Estimates from a network trained on simulations for possibly hypothetical materials (not simulated directly)

At the ML-HSE06 level, a S-on-Ga substitution (S_Ga) in rhombohedral Ga3O7P [R3m] (remark: further charges may be stable) shows a transition level above valence band (+1/0) of 4.36 eV.

According to ML-r2SCAN, CoIrZn2 [I4/mmm] has a shear modulus of 65 GPa.

According to ML-r2SCAN with HSE06 band edges, a Sn-on-P substitution (Sn_P) in monoclinic SrP3 [C2/m] (growth conditions most conducive to defect formation) (remark: further charges may be stable) has a formation energy with Fermi level in mid gap of 0.96 eV.

At the ML-r2SCAN level, monoclinic ZnNb2Si2 [C2/m] shows a shear modulus of 97 GPa.

At the ML-r2SCAN+rVV10 level, rhombohedral RbSmS2(0001) on rhombohedral ZnPtF6(01-12) (remark: this method failed a lab check) shows a work of separation of 0.50 J/m².

According to ML-r2SCAN, Ti at infinite dilution in fcc Cu has a heat of solution from its element of 0.26 eV.

At the ML-r2SCAN with HSE06's shift level, amorphous Au63Zr20Hf17 oxide (remark: a learned potential made the glass; this method failed a lab check) shows a predicted Tauc gap of 3.39 eV.

According to ML-r2SCAN+rVV10 with HSE06 band edges, cubic TiW(111) [bcc (111)] on a cubic GeTe(100) substrate (remark: this method failed a lab check) has an electron barrier of 0.36 eV.